Estimated by a model fitted to DFT

## B2 LiTl(110) deposited on orthorhombic Nb3B4(001)
ML-r²SCAN+rVV10 results
separation work: 2.3 J/m^2

## Pm-3m LaSn3(100) on I41/amd Sn(101)
ML-r²SCAN+rVV10 results
separation work: 1.36 J/m^2

## W(110)/TaB(111)
ML-r²SCAN+rVV10 results
remark: this method has passed no lab check, and failed one on pairs that react
ideal work of separation (W_sep): 5.32 J/m^2

## tetragonal TiAl3(101) deposited on tetragonal TiAl(101)
ML-r²SCAN+rVV10 results
separation work: 3.24 J/m^2